Neural-network predictions for materials that may not exist:

Q: What does ML-r2SCAN give for SmHoTeO6 (P312)?
A: The conduction-band effective mass is 0.6 m0.

Task: estimate the ML model of a dielectric-dependent hybrid with spin–orbit coupling result for the BaTiO3/BiLuO3 heterojunction grown on KTaO3(001) (remark: this method failed a lab check).
Answer: electron barrier from BaTiO3 into BiLuO3 1.4 eV

Task: estimate the ML-r2SCAN result for Cu2TiB6 (Pbam).
Answer: bulk modulus K 224 GPa

Q: What does an ML model of a learned potential give for amorphous Si68Y32 oxide?
A: The density is 3.2 g cm⁻³.

Task: estimate the ML-r²SCAN+rVV10 result for PaPtRbTe3 (#63).
Answer: conduction-band effective mass 15 m0

Task: estimate the ML-r2SCAN result for ZnPt9V2 (#123).
Answer: predicted VBM–CBM gap 0.0 eV

Task: estimate the ML-r2SCAN result for amorphous Si45P27La16Ca12 oxide (remark: a learned potential made the glass).
Answer: static dielectric constant 8

Task: estimate the ML model of a dielectric-dependent hybrid with spin–orbit coupling result for the β-Al1.25In0.25Ga0.5O3/β-(In0.125Ga0.875)2O3 heterojunction grown on β-Al0.5Ga1.5O3(010) (remark: this method failed a lab check).
Answer: electron barrier from β-Al1.25In0.25Ga0.5O3 into β-In0.25Ga1.75O3 -1.0 eV

Q: What does ML-r2SCAN give for Zr2CdGeTe2 (P-4m2)?
A: The bulk modulus K is 82 GPa.

Task: estimate the ML-r2SCAN result for a neutral missing Sc atom in ScCd4KTe6 (#164) (Sc-rich regime).
Answer: E_form 5.7 eV

Task: estimate the ML-r²SCAN, quasi-harmonic to first order result for LiCo (Pnma).
Answer: αV/3 at 300 K (r2SCAN) 24 ppm/K

Task: estimate the ML-r2SCAN result for Zn2Rh2Ba (#12).
Answer: bulk modulus K 71 GPa